Formula, Space group, Theory, Result
Mg5Al6O14, C2/m, ML-r2SCAN, electronic permittivity 2.9
CaDy14SnS24, R3, ML-r2SCAN, electronic permittivity by r2SCAN 6.2